Estimated by a model fitted to DFT

ML-HSE06 gives a complex of gallium in place of one boron atom and substitutional germanium on the boron sublattice in bulk hexagonal BN a binding energy (attraction positive) for Ga_B(0) + Ge_B(+1) → Ga_B–Ge_B(+1) of 0.03 eV.
ML-estimated HSE06 gives the first-neighbour pair formed by one Sr atom in place of a host Hf atom and the Al_Hf substitutional defect in polar orthorhombic HfO2 a binding energy when E_F lies at mid-gap of 0.11 eV.
ML-estimated HSE06 gives substitutional calcium on the cerium sublattice paired with substitutional titanium on the cerium sublattice in ceria (CeO2) an energy released by the reaction Ca_Ce(-2) + Ti_Ce(-1) → Ca_Ce–Ti_Ce(-3) of 0.05 eV.
ML-estimated HSE06 predicts that the first-neighbour pair formed by an empty N lattice site and the In_Si substitutional defect in β-Si3N4 has a defect-pair binding energy for In_Si(-1) + v_N(+3) → In_Si–v_N(+2) of 3.21 eV.
ML-estimated HSE06 predicts that F replacing an O atom paired with substitutional Ti on the Al sublattice in rhombohedral LaAlO3 (R-3c) has an energy lowering upon pairing, F_O(+1) + Ti_Al(0) → F_O–Ti_Al(+1) of 0.11 eV.
ML-HSE06 predicts that interstitial hydrogen beside substitutional manganese on the scandium sublattice in cubic Sc2O3 (Ia-3) has a charge-conserving binding energy for Mn_Sc(+2) + H_i(+1) → Mn_Sc–H_i(+3) of -0.37 eV.
surrogate HSE06 gives a single Be atom replacing Si paired with an interstitial Li atom at nearest-neighbour distance in low quartz (SiO2) an equilibrium binding energy at the conduction band's bottom of 1.08 eV.
ML-HSE06 predicts that a nearest-neighbor pair of a Ni atom at an interstitial site and Cu replacing a Ga atom in zinc-blende GaAs (F-43m) has a binding energy of the 0 complex of 1.19 eV.
surrogate HSE06 predicts that Y on Si's site next to interstitial K in orthorhombic Si2N2O has a binding energy of the pair in charge state -2 of -0.01 eV.
surrogate HSE06 predicts that one Li atom in an interstitial position immediately neighbouring one Bi atom in place of a host Si atom in 4H-SiC (P63mc) has a binding energy (Fermi level at the conduction band's bottom) of 0.89 eV.
estimated HSE06 predicts that one Be atom in an interstitial position and the Al_Zr substitutional defect side by side in monoclinic ZrO2 (P21/c) has a pair binding energy at total charge +2 of 0.76 eV.
estimated HSE06 gives In on Cd's site next to interstitial Cu in sphalerite-type CdTe a complex binding energy, In_Cd(+1) + Cu_i(+1) → In_Cd–Cu_i(+2) of -0.27 eV.